Learned estimates of DFT results for possibly hypothetical materials (not simulated directly)

[ML-r2SCAN+U] monoclinic Co2F7La (P2_1/c): hole mass = 32 mₑ
[ML-r2SCAN+U] Fr3CrF6 (Fm-3m): hole mass = 39 mₑ
[ML-r2SCAN+rVV10] triclinic H14O3Si18 (P-1): hole mass = 1.58 mₑ
[ML-r2SCAN+rVV10] monoclinic NiS5Zn4 (C2): hole mass = 1.53 mₑ
[ML-r2SCAN+rVV10] orthorhombic ordered K0.5Rb0.5V2PS10 (Pca2_1): hole mass = 10.3 mₑ
[ML-r2SCAN+rVV10] triclinic AlMo7NaRuSe18 (P1): hole mass = 2.45 mₑ
[ML-r2SCAN+rVV10] triclinic ordered CaMg0.75Zn0.25Te1.5Se0.5 (P-1): hole mass = 0.73 mₑ
[ML-r2SCAN+U] monoclinic AcMoO4 (C2/c): hole mass = 5.7 mₑ
[ML-r2SCAN+U+rVV10] monoclinic Br5Cl2CoGaHg (C2): hole mass = 3.2 mₑ
[ML-r2SCAN+rVV10] orthorhombic Li2Na4O9Te3 (C222_1): hole mass = 4.9 mₑ
[ML-r²SCAN] triclinic ordered Zn0.25Cd0.75Si8Sb0.75P0.25 (P-1): hole mass = 0.42 mₑ
[ML-r2SCAN+rVV10] rhombohedral AuS2Sc (R3m): hole mass = 0.59 mₑ
[ML-r2SCAN+rVV10] rhombohedral Rb3SeTaTe3 (R3m): hole mass = 1.07 mₑ
[ML-r2SCAN+U] monoclinic F19Ga2V3 (P2_1): hole mass = 32.3 mₑ
[ML-r²SCAN] KTiNbO5 (Pnma): hole mass = 5.2 mₑ
[ML-r²SCAN] triclinic GaO2PS2 (P1): hole mass = 1.83 mₑ
[ML-r²SCAN] triclinic BH3S3 (P1): hole mass = 2.03 mₑ
[ML-r2SCAN+rVV10] triclinic Co3F8H4K4Mg (P1): hole mass = 19.5 mₑ
[ML-r²SCAN] rhombohedral F6LiRu (R-3): hole mass = 13.2 mₑ
[ML-r2SCAN+rVV10] triclinic O5SiSn2Zn (P-1): hole mass = 1.41 mₑ
[ML-r²SCAN] Na3WO3N (Pmn21): hole mass = 10.5 mₑ
[ML-r2SCAN+rVV10] rhombohedral AgLiNpS3 (R3): hole mass = 2.99 mₑ
[ML-r²SCAN] monoclinic cesium bromate (P2_1/c): hole mass = 9.0 mₑ
[ML-r²SCAN] tetragonal InN2Y (I-42d): hole mass = 1.37 mₑ
[ML-r²SCAN] trigonal F12Fr2Mn3O6Rb (P-3m1): hole mass = 23.9 mₑ
[ML-r²SCAN] monoclinic Cu2K2Pt3S8 (C2/m): hole mass = 1.81 mₑ
[ML-r²SCAN] trigonal HfIrO6Sr (P-31c): hole mass = 4.8 mₑ
[ML-r2SCAN+rVV10] triclinic C32H36N2 (P-1): hole mass = 6.9 mₑ
[ML-r²SCAN] orthorhombic AgAsS (Pnma): hole mass = 0.38 mₑ
[ML-r²SCAN] monoclinic ordered TaAl0.25In1.75GeN5 (P2_1): hole mass = 2.43 mₑ
[ML-r2SCAN+rVV10] monoclinic NpPu2Se6Tl3 (C2/m): hole mass = 2.08 mₑ
[ML-r²SCAN] tetragonal Li8N2O (I4_1md): hole mass = 2.82 mₑ